Machine-learning estimates, not calculations

Calculations on a substitutional carbon impurity at the nitrogen site complexed with a substitutional lutetium impurity at the aluminum site (C_N–Lu_Al) in wurtzite aluminum nitride with surrogate DFT-HSE06 yield a binding energy (positive if they attract) (between neutral defects) of 0.5 eV. Calculations on a vacancy of O next to interstitial vanadium (V, which isn't a vacancy) in α-Al2O3 (R-3c) with surrogate DFT-HSE06 yield a binding energy (positive if they attract) (v_O(+1) + vanadium_i(+2) → v_O–vanadium_i(+3)) of 0.47 eV.